Predictions of a model fitted to DFT for known or invented materials (not calculations):

Calculations on BaO [Pm-3m, #221] with ML-r2SCAN yield a static k value of 64.
With ML-r²SCAN+rVV10, we obtain for the rutile-type RuO2(110)–Ce(001) interface (remark: this method failed a lab check) a separation work of 5.1 J/m².
Calculations on the Ag2Co2GeO6 (201) surface [C2/m, #12] with ML-r²SCAN+U+rVV10 yield an E_surf of 1.4 J/m².
Calculations on the Ba2InTiO6 (331) surface [Fm-3m, #225] with ML-r2SCAN yield a workfunction of 5.6 eV.